Machine-learning estimates for real and hypothetical materials:

- crystalline TaCdN$_2$ gate electrode on hafnium silicate: ML-DFT-r2SCAN (remark: a learned potential made the glass) unrelaxed work of separation 0.97 J m⁻²
- cubic BeRh$_2$Te$_4$ (space group Fd$\bar{3}$m), (310) face: ML-DFT-r2SCAN work function φ 4.87 eV
- ScGeNbO6 (space group P21/c), O migration by the vacancy mechanism, charge: -2, path: the easiest: ML-HSE06 on a learned potential's paths activation barrier for hopping 1.05 eV
- Mo18O53(O2) (space group P-1): ML-r2SCAN, averaged at 300 K, over all directions average hole effective mass 4.9 m0
- Sr27Ca9Te18As8Se6 (space group C2/c): ML-DFT-r2SCAN enthalpy of formation -1.92 eV/atom
- monoclinic Li$_4$WO$_5$ (space group C2/c), (101) face: ML-DFT-r2SCAN ionization potential 6.07 eV
- orthorhombic LiBaB$_3$O$_6$ (space group C222$_1$): ML-DD-r2SCANH with spin-orbit coupling estimated energy band gap 8.85 eV
- YPb$_2$/germanium (111) Schottky junction: ML-r2SCAN with HSE06 band edges (remark: this method failed a lab check) Schottky barrier height for electrons 0.37 eV
- tetragonal Ca$_4$VCu$_8$Si$_7$ (space group I4/mmm): ML-r2SCAN+rVV10 enthalpy of formation -0.39 eV/atom
- silicon/Si$_{1-x}$Ge$_x$ (x = 0.78125) heterostructure on a (110) Si substrate: ML-HSE06+SOC (remark: this method failed a lab check) electron barrier from Si into Si$_{0.21875}$Ge$_{0.78125}$ 0.13 eV
- orthorhombic barium metavanadate (BaV$_2$O$_6$) (space group Ccce): ML-r2SCAN+rVV10 estimated energy band gap 2.63 eV
- titanium nitride (100) contact to 1L tungsten disulfide: ML-r2SCAN+rVV10 unrelaxed work of separation W$_{sep}$ 0.66 J m⁻²
- rhombohedral MgZnTeS (space group R3m): ML-r2SCAN+rVV10 modulus of elasticity in shear 22.2 GPa
- KRbY2UTe6 (space group P-3m1): ML-DFT-HSE06 estimated energy band gap 1.74 eV
- hexagonal BaAgSb (space group P6$_3$/mmc), $\mathrm{Ni_{Ag}}$ center: ML-DFT-HSE06 (remark: further charges may be stable) (+/0) level relative to the valence band maximum 0.01 eV
- monoclinic KRhF$_4$ (space group P2$_1$/c): ML-DFT-r2SCAN effective mass (holes) 9.4 m0
- Rb2Ir2Ge (space group C2221): ML-DFT-r2SCAN electron-phonon resistivity at 300 K 52 uOhm cm
- Fm-3m Rh2P(110) on P6422 TaSi2(10-10): ML-r2SCAN+rVV10 (remark: this method failed a lab check) separation work 3.77 J m⁻²
- K8B8Se5O15 (space group Pbam): ML-r2SCAN+rVV10 effective mass (holes) 3.3 m0
- leiteite (zinc metaarsenite), $\mathrm{N_{O}}$ center: ML-DFT-HSE06 (remark: further charges may be stable) (+/0) level relative to the valence band maximum 0.24 eV
- monoclinic K$_3$Mn$_3$Br$_4$O$_{20}$ (space group P2$_1$/c): ML-r2SCAN+U (remark: without LO-TO splitting) highest optical phonon frequency at Γ 916 cm⁻¹
- rhombohedral BeZnSe$_2$ (space group R3m), Se interstitial migration, path: the easiest: ML-HSE06 on a learned potential's paths activation barrier for hopping 0.24 eV
- Cd2TeSe (space group P-4m2), N on Se's site: ML-DFT-HSE06 (remark: further charges may be stable) (0/−) level relative to the valence band maximum 0.07 eV
- triclinic H$_{26}$C$_{28}$BrNO$_{10}$ (space group P1): ML-r2SCAN+rVV10 modulus of elasticity in shear 5.4 GPa